Machine-learning estimates for materials that may not exist:

| Compound | Symmetry | Theory | Shear modulus [GPa] |
|---|---|---|---|
| Na3Cu2FeO6 | C2/m | ML-r2SCAN+U | 73 |
| LaGe3N5 | P21/c | ML-r2SCAN | 67 |
| AgGa₃ | Pm3̄m | ML-r2SCAN | 9.5 |
| W6Rh6C | Fd-3m | ML-r2SCAN | 168 |
| BaTeS₃ | Pnma | ML-r2SCAN | 15.4 |
| Ca₆PtBi₂ | P6̄2m | ML-r2SCAN | 21.2 |
| Sr₂Ca₇Sn₁₂Ir₈Pt₄ | I4mm | ML-r2SCAN | 35.6 |
| Sc₁₀Fe₅Sn₃ | Imm2 | ML-r2SCAN | 40.8 |
| Mo2MgO4 | I41/a | ML-r2SCAN | 44.0 |
| Mg3WO6 | R3 | ML-r2SCAN | 85 |
| Sr₃Ti₄Mn₁₁P₉O₄₈ | Imma | ML-r2SCAN+U | 60 |
| Ba₈Li₁₂Zn₃P₁₂ | R3m | ML-r2SCAN+rVV10 | 33.6 |